Output of a DFT surrogate (not calculations).

- Ca₁₈Ga₂₁Bi₁₆Sb₈Ru₉ (Pm3̄m): ML-r2SCAN lowest plasmon energy 13.7 eV
- La₂Ge (Cmcm): ML-r2SCAN lowest plasmon energy 11.9 eV
- Zn₆AgRh (Pmm2): ML-r2SCAN lowest plasmon energy 13.0 eV
- Ir₂Y₇O₂ (Imm2): ML-r2SCAN lowest plasmon energy 12.2 eV
- Ba2Cu3AgZr4 (Ima2): ML-r2SCAN lowest plasmon energy 11.3 eV
- Pd2ZrSb (Fm-3m): ML-r2SCAN lowest plasmon energy 13.8 eV
- Cr3GaOs4 (Pmmm): ML-r2SCAN lowest plasmon energy 20.1 eV
- Au₂Rh₆Ni₄Ba (I4/mmm): ML-r2SCAN lowest plasmon energy 10.3 eV
- Mo₈Hf₃Sc (R3m): ML-r2SCAN lowest plasmon energy 11.2 eV
- Tl5PbSi3 (P21/m): ML-r2SCAN lowest plasmon energy 11.5 eV
- B₆C₃O₂N (P3m1): ML-r2SCAN lowest plasmon energy 3.1 eV
- Ti4AgGa4 (P21/m): ML-r2SCAN lowest plasmon energy 15.2 eV
- Y5LaIr6 (Cmmm): ML-r2SCAN lowest plasmon energy 11.8 eV
- GaV₁₈Al₂P₃ (P2/c): ML-r2SCAN lowest plasmon energy 20.8 eV
- Mg2Ru4GeSi3 (P-4m2): ML-r2SCAN lowest plasmon energy 20.5 eV
- Mg15Ag35Sn16Pt9 (Amm2): ML-r2SCAN lowest plasmon energy 11.1 eV